| formula | symmetry | system | method | remark | result |
|---|---|---|---|---|---|
| Ba2MgWO6 | Fm-3m | (210) surface | ML-r2SCAN meta-GGA | - | E_vac − E_VBM 4.7 eV |
| In0.5Al0.5As/Al0.9375Ga0.0625As0.5Sb0.5 on AlP0.75Sb0.25(001) | - | - | ML-HSE06 + spin-orbit coupling | this method failed a lab check | electron barrier from In₀.₅Al₀.₅As into Al₀.₉₃₇₅Ga₀.₀₆₂₅As₀.₅Sb₀.₅ 0.0 eV |
| amorphous Sc82Ga11In7 oxide | - | - | ML-r2SCAN meta-GGA | a learned potential made the glass | static relative permittivity 19 |
| ZnO(10-10) with a BeAu overlayer | - | - | ML-r2SCAN with HSE06 band edges | this method failed a lab check | Schottky barrier height for electrons -0.2 eV |
| 1L WSi₂N₄ on a ZrN(100) electrode | - | - | ML-r2SCAN+rVV10 with HSE06 band edges | this method failed a lab check | Schottky barrier height for electrons 0.0 eV |
| amorphous Zr₁₃.₃Hf₁₃Ti₇O₆₆.₇ | - | - | ML-r2SCAN+rVV10 | a learned potential made the glass | elastic modulus 139 GPa |
| amorphous aluminum-arsenic-tellurium-selenium (20 at.% Al, 26 at.% As, 24 at.% Te and 30 at.% Se) | - | - | ML-r2SCAN meta-GGA | a learned potential made the glass | static relative permittivity 14 |
| PbTiO₃/Na₀.₅K₀.₅SbO₃ heterostructure, pseudomorphic on SrHf₀.₇₅Ti₀.₂₅O₃(001) | - | - | an ML model of a dielectric-dependent hybrid + spin-orbit coupling | this method failed a lab check | hole barrier from PbTiO₃ into K₀.₅Na₀.₅SbO₃ 1.5 eV |